Surrogate-model predictions for known or invented materials (not calculations)

ML-r²SCAN gives BaSb4Ge6 (space group P-6m2) a volume per atom of 28.3 Å3/atom.